Crystal & Space group & Theory & Predicted band gap [eV] \\
\hline
Cu$_2$SbTe & P$\bar{6}$m2 & ML-HSE06 hybrid DFT & 0.00 \\
Bi$_{31}$GdO$_{16}$Se$_{32}$ & P4mm & ML-HSE06 hybrid DFT & 1.12 \\
Rb2LiGdBr6 & Fm-3m & ML-HSE06 hybrid DFT & 5.07 \\
Rh$_3$Li$_2$Cl$_3$O$_5$ & Pnnm & ML-HSE06+D3 & 1.38 \\
Mo$_3$CrK$_4$Cs$_4$O$_{16}$ & P$\bar{4}$3m & ML-QSGW & 7.45 \\
LaO$_7$Se & Pm & ML-HSE06 hybrid DFT & 2.94 \\
NbFe$_2$Se$_3$ & P2$_1$/m & ML-HSE06 with spin-orbit coupling & 0.04 \\
Al4Bi2O9 & Pmn21 & ML-HSE06 hybrid DFT & 4.09 \\
C$_8$HN$_4$O$_2$Rb & P2$_1$/c & ML-HSE06 hybrid DFT & 2.30 \\
olivine InLiGeO$_4$ & - & ML-HSE06 hybrid DFT & 4.33 \\
Ta$_2$GdLaO$_8$ & I4$_1$/a & ML-HSE06 hybrid DFT & 6.12 \\
Cu$_2$Nb$_2$Zr$_2$Ge$_2$O$_{13}$ & P$\bar{1}$ & ML-HSE06 hybrid DFT & 2.42 \\
CsRb$_3$Te$_6$W$_2$O$_{26}$ & P1 & ML-HSE06 hybrid DFT & 3.28 \\
In$_3$SbSe$_6$ & P2$_1$/m & ML-HSE06 hybrid DFT & 1.29 \\
Mn$_3$Ti$_4$GeO$_{12}$ & R$\bar{3}$ & ML-GW (G0W0 from r²SCAN) & 1.21 \\
Rh$_5$PtAg$_2$In$_2$ & Cm & ML-HSE06 hybrid DFT & 0.00 \\
SnAg$_{14}$Zn$_8$Ti & Amm2 & ML-HSE06 hybrid DFT & 0.00 \\
ScZnCuS$_3$ & R3m & ML-HSE06 hybrid DFT & 1.99 \\
PbSr$_3$Se$_4$ & Pm$\bar{3}$m & ML-HSE06 hybrid DFT & 1.69 \\
Tl$_2$SiTeO$_6$ & R3 & ML-HSE06 hybrid DFT & 3.25 \\
CuK$_2$Cl$_5$ & I4mm & ML-HSE06 hybrid DFT & 1.17 \\
C$_{12}$H$_{18}$ClNO$_2$ & P2$_1$ & ML-DD-RSH-CAM with spin-orbit coupling & 7.37 \\
C$_{18}$H$_{18}$Te$_2$O$_2$ & C2/m & ML-HSE06 hybrid DFT & 2.93 \\
KSeO$_2$F & P2$_1$/m & ML-GW (G0W0 from r²SCAN) & 6.66 \\